Machine-learning estimates for known or invented materials:

We ran ML-DFT (r2SCAN) on orthorhombic Pt5AgZn6 in Cmmm and found that its Im ε_inter at ħω = 0.5 eV is 32.4.
When rhombohedral HfNi4Zn3 in R-3m is calculated with ML-DFT (r2SCAN), the Im ε_inter at ħω = 0.5 eV is 65.
When orthorhombic Zr7TiNb8Pd14Ru in Amm2 is calculated with ML-DFT (r2SCAN), the Im ε_inter at ħω = 0.5 eV is 94.
When monoclinic Ta11Nb3VPt7W28 in P2 is calculated with ML-DFT (r2SCAN), the Im ε_inter at ħω = 0.5 eV is 102.
We ran ML-DFT (r2SCAN) on ZrTi2Au in P42/mmc and found that its Im ε_inter at ħω = 0.5 eV is 76.
When cubic SmPt4In in F-43m is calculated with ML-DFT (r2SCAN), the Im ε_inter at ħω = 0.5 eV is 58.
We ran ML-r²SCAN+rVV10 on hexagonal Ca6Mg2Cd in P-62m and found that its Im ε_inter at ħω = 0.5 eV is 79.
When LaYMnCuAg4 in I4/mmm is calculated with ML-DFT (r2SCAN), the Im ε_inter at ħω = 0.5 eV is 67.
When MnOCu2 in P4/mmm is calculated with ML-DFT (r2SCAN), the Im ε_inter at ħω = 0.5 eV is 13.7.
We ran ML-DFT (r2SCAN) on tetragonal ScZr2In9 in P4/mmm and found that its Im ε_inter at ħω = 0.5 eV is 67.
We ran ML-DFT (r2SCAN) on Ta2NbGa in Fm-3m and found that its Im ε_inter at ħω = 0.5 eV is 56.
We ran ML-DFT (r2SCAN) on hexagonal ScAlSn in P63/mmc and found that its Im ε_inter at ħω = 0.5 eV is 53.
When tetragonal Sc2TiZnN in P4/mmm is calculated with ML-DFT (r2SCAN), the Im ε_inter at ħω = 0.5 eV is 10.8.
We ran ML-r²SCAN+rVV10 on monoclinic Ba6Bi2P in P21/c and found that its Im ε_inter at ħω = 0.5 eV is 9.0.
We ran ML-DFT (r2SCAN) on hexagonal Hf3Ru3SnAs2 in P-62m and found that its Im ε_inter at ħω = 0.5 eV is 31.5.
When hexagonal YPtGa4 in P63/mmc is calculated with ML-DFT (r2SCAN), the Im ε_inter at ħω = 0.5 eV is 48.